Surrogate-model predictions

{"compound": "zircon, ZrSiO4", "system": "Y at a site normally held by Zr in the first coordination shell of the Li interstitial", "method": "ML-estimated HSE06", "remark": "shallow levels aren't counted", "0/-2 level, VBM-referenced [eV]": 6.13}
{"compound": "α-Al2O3", "system": "Li_Al-N_O complex", "method": "estimated HSE06", "remark": "shallow levels aren't counted", "(+3/+2) level measured from the valence band maximum [eV]": 1.08}
{"compound": "Y2O3", "space_group": "Ia-3", "system": "aluminum migration by the interstitial mechanism, bixbyite, charge -1", "method": "ML-predicted HSE06", "diffusion barrier [eV]": 1.38}
{"compound": "α-quartz SiO2", "system": "Cd_Si-P_O complex", "method": "ML-predicted HSE06", "binding energy of the -1 complex [eV]": 3.59}
{"compound": "alpha-GaN", "system": "Hf substituting for Ga paired with a N interstitial", "method": "surrogate HSE06", "binding energy (positive if they attract) (Hf_Ga(+1) + N_i(-1) → Hf_Ga–N_i(0)) [eV]": 1.47}
{"compound": "CaF2", "space_group": "Fm-3m", "system": "N atom at an interstitial site [-3], fluorite-type", "method": "ML-predicted r2SCAN", "hopping barrier for long-range diffusion [eV]": 1.52}
{"compound": "4H-SiC", "space_group": "P63mc", "system": "Al_Si-Mg_C complex", "method": "ML-estimated HSE06", "fixed-charge binding energy (q = -1) [eV]": 0.51}
{"compound": "wurtzite BeO", "system": "Sr on the Be site beside a Mo_Be substitution", "method": "surrogate HSE06", "remark": "shallow levels aren't counted", "thermodynamic charge transition level (+1/0) from the valence band [eV]": 5.44}
{"compound": "litharge-type SnO", "system": "interstitial Ta atoms [+2]", "method": "estimated r2SCAN", "migration energy [eV]": 1.13}
{"compound": "Si-I", "system": "single Se atom replacing Si and Mn at an interstitial site on neighbouring sites", "method": "estimated HSE06", "remark": "shallow levels aren't counted", "transition level above valence band (+1/0) [eV]": 1.05}
{"compound": "rhombohedral LaAlO3", "system": "nearest-neighbour pair of P on the Al sublattice and the P_O substitutional defect", "method": "ML-predicted HSE06", "remark": "shallow levels aren't counted", "energy of the +1/-1 transition above the valence band top [eV]": 4.63}
{"compound": "cubic BAs", "space_group": "F-43m", "system": "Nb substituting for B next to an As vacancy", "method": "ML-predicted HSE06", "energy lowering upon pairing, Nb_B(+1) + v_As(0) → Nb_B–v_As(+1) [eV]": 2.79}